Values estimated by a neural network for real and hypothetical materials.

crystal, symmetry, system, theory, remark, IP [eV]
(1-21) KVO3 surface, "P-1, no. 2", -, ML-r²SCAN+rVV10, -, 6.66
(001) AgZnGaSe3 surface, "P-1, no. 2", -, ML-r²SCAN+rVV10, -, 5.72
(10-14) MnO2 surface, "P-3m1, no. 164", -, ML-DFT-r2SCAN, -, 7.17
(001) NaIn2PSe2 surface, "I-4m2, no. 119", -, ML-r²SCAN+rVV10, -, 3.58
(001) KFeGeSe4 surface, "P2_1, no. 4", -, ML-r²SCAN+rVV10, -, 4.75
BaZnOSe, P63mc, (10-11) surface, ML-r²SCAN+rVV10, -, 4.36
(001) CsSrBi surface, "P4/nmm, no. 129", -, ML-DFT-r2SCAN, -, 2.43
(012) BaNb2O6 surface, "P2_1/c, no. 14", -, ML-DFT-r2SCAN, -, 6.16
(100) Rb2HfO3 surface, "Cmcm, no. 63", -, ML-r²SCAN+rVV10, -, 3.55
(10-1) MgAl2Si10O24 surface, "P1, no. 1", -, ML-DFT-r2SCAN, -, 6.88
(102) Mn2SiO4 surface, "I-42d, no. 122", -, ML-DFT-r2SCAN, -, 5.24
(110) Na2MgGeS4 surface, "I-4, no. 82", -, ML-r²SCAN+rVV10, -, 5.71
(001) CaBeSe2 surface, "P-4m2, no. 115", -, ML-r²SCAN+rVV10, -, 5.10
(010) Li2BiHf(PO4)3 surface, "Cc, no. 9", -, ML-DFT-r2SCAN, -, 7.20
(001) CaGeSe3 surface, "P2_1/c, no. 14", -, ML-r²SCAN+D4, -, 5.75
(010) Sr3CdIn4O10 surface, "Pca2_1, no. 29", -, ML-DFT-r2SCAN, -, 5.84
(10-3) Ca2SiS4 surface, "P2_1/m, no. 11", -, ML-DFT-r2SCAN, -, 5.23
(001) ordered AuInSe0.5S1.5 surface, "C2, no. 5", -, ML-r²SCAN+rVV10, -, 6.07
(010) Tb2Te3 surface, "Fddd, no. 70", -, ML-r²SCAN+rVV10, 4f levels left out, 5.24
K4CaSi2H14, Fm-3m, (211) surface, ML-DFT-r2SCAN, -, 4.41
(103) FeNbO4 surface, "P-42_1m, no. 113", -, ML-r²SCAN+U, -, 7.37
(010) CuBa2O3 surface, "Immm, no. 71", -, ML-r²SCAN+U+rVV10, -, 2.84
(100) GdBiO3 surface, "P4_2/m, no. 84", -, ML-DFT-r2SCAN, -, 4.97
(0001) BiSiS3 surface, "P-31m, no. 162", -, ML-r²SCAN+rVV10, -, 6.12
Na2CaI4, C2/m, (010) surface, ML-r²SCAN+rVV10, -, 6.42
Tl2Ge2Se5, P4mm, (103) surface, ML-r²SCAN+U+rVV10, -, 5.44
(110) Tl2Se5 surface, "C2/m, no. 12", -, ML-r²SCAN+rVV10, -, 4.60
In2GeTe4, P21/m, (10-2) surface, ML-r²SCAN+rVV10, -, 4.99
(131) Na3Cu2FeO6 surface, "C2/m, no. 12", -, ML-r²SCAN+U, -, 4.74
(11-20) Be4ZnSnHgS6 surface, "R3m, no. 160", -, ML-r²SCAN+rVV10, -, 5.25
Sr12Lu23InO48, Cm, (001) surface, ML-DFT-r2SCAN, -, 4.48
(011) ordered Na0.5Li0.5CeS2 surface, "Imma, no. 74", -, ML-DFT-r2SCAN, -, 3.08